Estimated by a model fitted to DFT

ML-predicted r²SCAN+rVV10 run on rhombohedral BaTiO₃(112̄0)/KZnF₃(110) finished: ideal work of separation (W_sep) = 2.2 J m-2
ML-predicted r²SCAN+rVV10 run on SnTe(110)/B₂O₃(011̄1) finished: ideal work of separation (W_sep) = 0.2 J m-2